Surrogate-model predictions

With ML-estimated hybrid DFT (HSE06), we obtain for the antimony–iron complex (Sb_Sn–Fe_i) in tetragonal rutile SnO2 a binding energy (positive if they attract) (between neutral defects) of 0.05 eV.

With surrogate hybrid DFT (HSE06), we obtain for the boron–sodium complex (B_Hf–Na_Hf) in m-HfO2 a binding energy (positive if they attract) (B_Hf(0) + Na_Hf(+1) → B_Hf–Na_Hf(+1)) of 1.62 eV.

With ML-estimated hybrid DFT (HSE06), we obtain for the potassium–scandium complex (K_Zr–Sc_Hf) in ZrHfO4 (Pc, monoclinic) (alloy with ordered site occupancy) a binding energy (positive if they attract) (K_Zr(0) + Sc_Hf(-1) → K_Zr–Sc_Hf(-1)) of 0.54 eV.

With ML-predicted hybrid DFT (HSE06), we obtain for the palladium–iron complex (Pd_Ge–Fe_i) in diamond-cubic Ge a binding energy (positive if they attract) (Fermi level at mid-gap) of 0.97 eV.

With surrogate hybrid DFT (HSE06), we obtain for the silver–aluminum complex (Ag_Ga–Al_In) in ZnGaInO4 (P2/m, monoclinic) (alloy with ordered site occupancy) a binding energy (positive if they attract) (Ag_Ga(-1) + Al_In(0) → Ag_Ga–Al_In(-1)) of 0.31 eV.

With ML-hybrid DFT (HSE06), we obtain for the copper–nitrogen complex (Cu_i–N_i) in 4H-SiC (remark: shallow levels aren't counted) a transition level above valence band (+2/+1) of 0.35 eV.

With ML-hybrid DFT (HSE06), we obtain for the silicon–carbon complex (Si_As–C_i) in B3 AlAs a binding energy (positive if they attract) (between neutral defects) of 1.5 eV.

Calculations on the silver–arsenic complex (Ag_Mo–As_S) in 2H-MoS2 with ML-estimated hybrid DFT (HSE06) (remark: shallow levels aren't counted) yield a transition level above valence band (0/-1) of 0.5 eV.

With ML-predicted DFT (r2SCAN), we obtain for carbon-vacancy-assisted migration of carbon-site zirconium in rock salt TiC (Fm-3m, cubic) a migration barrier of 4.65 eV.

With estimated DFT (r2SCAN), we obtain for interstitial molybdenum (Mo_i) diffusion in wurtzite ZnO (P6_3mc, hexagonal) (2+ charge state) a migration barrier of 0.98 eV.

With ML-hybrid DFT (HSE06), we obtain for the beryllium–tantalum complex (Be_Sc–Ta_Sc) in bixbyite Sc2O3 a binding energy (positive if they attract) (Be_Sc(-1) + Ta_Sc(0) → Be_Sc–Ta_Sc(-1)) of 0.36 eV.

Calculations on the calcium–germanium complex (Ca_Ga–Ge_Ga) in wurtzite GaN with surrogate hybrid DFT (HSE06) (remark: shallow levels aren't counted) yield a transition level below conduction band (+1/0) of 3.02 eV.

Calculations on the magnesium–nitrogen complex (Mg_C–N_i) in C (Fd-3m, cubic) with ML-predicted hybrid DFT (HSE06) (remark: shallow levels aren't counted) yield a transition level above valence band (0/-1) of 2.85 eV.

Calculations on F on O's site next to interstitial vanadium (V, which isn't a vacancy) in monoclinic ZrO2 (P21/c) with ML-hybrid DFT (HSE06) yield a binding energy (positive if they attract) (F_O(0) + vanadium_i(-1) → F_O–vanadium_i(-1)) of 0.55 eV.

Calculations on the arsenic–gallium complex (As_B–Ga_B) in c-BAs with ML-predicted hybrid DFT (HSE06) yield a binding energy (positive if they attract) (As_B(0) + Ga_B(0) → As_B–Ga_B(0)) of 0.05 eV.

Calculations on interstitial Cl next to interstitial F in rutile GeO2 (P42/mnm) with estimated hybrid DFT (HSE06) (remark: shallow levels aren't counted) yield a transition level above valence band (+1/0) of 0.9 eV.